Estimated by a model fitted to DFT

ML-estimated r2SCAN+rVV10 run on film of Li₂S(111) (Fm-3m) on CaF₂(110) (Fm-3m) finished: work of separation W_sep = 0.65 J m⁻²
ML-estimated r2SCAN+rVV10 run on film of C(0001) (P6₃/mmc) on LuIr₂(111) (Fd-3m) finished: work of separation W_sep = 1 J m⁻²
ML-estimated r2SCAN+rVV10 run on film of Ru(0001) (P6₃/mmc) on Ni₃Si(111) (Pm-3m) finished: work of separation W_sep = 4.66 J m⁻²
ML-estimated r2SCAN+rVV10 run on P-31c Ti3O(0001) on P63mc BeO(10-10) (remark: this method failed a lab check: work of separation) finished: work of separation W_sep = 1.98 J m⁻²
ML-estimated r2SCAN+rVV10 run on film of Au(111) (Fm-3m) on GeO₂(10-11) (P3₁21) (remark: this method failed a lab check: work of separation) finished: work of separation W_sep = 1.19 J m⁻²
ML-estimated r2SCAN+rVV10 run on film of SiC(110) (F-43m) on MoO₃(100) (Pnma) finished: work of separation W_sep = 1.72 J m⁻²
ML-estimated r2SCAN+rVV10 run on film of TaGe₂(10-10) (P6₂22) on Cu(100) (Fm-3m) finished: work of separation W_sep = 2.73 J m⁻²
ML-estimated r2SCAN+rVV10 run on film of Ir(110) (Fm-3m) on Zr₂Ni(211) (I4/mcm) finished: work of separation W_sep = 5.95 J m⁻²
ML-estimated r2SCAN+rVV10 run on film of ZrN(100) (Fm-3m) on Cs(110) (Im-3m) finished: work of separation W_sep = 0.33 J m⁻²
ML-estimated r2SCAN+rVV10 run on Fm-3m Cu(111) on P63/mmc Ti3SiC2(0001) finished: work of separation W_sep = 4.22 J m⁻²
ML-estimated r2SCAN+rVV10 run on film of ZrB₂(0001) (P6/mmm) on LaN(100) (Fm-3m) (remark: this method failed a lab check: work of separation) finished: work of separation W_sep = 2.09 J m⁻²
ML-estimated r2SCAN+rVV10 run on Cmcm Pd3Te2(010) on P-6m2 ZrTe(10-10) finished: work of separation W_sep = 1.2 J m⁻²